Surrogate-model predictions for materials that may not exist

CdxZn1−xO (x = 0.25)/AlxGa1−xN (x = 0.5) heterostructure on GaN(0001) by ML-HSE06 + spin-orbit coupling (remark: this method failed a lab check) -> electron barrier from the first layer into the second 1.49 eV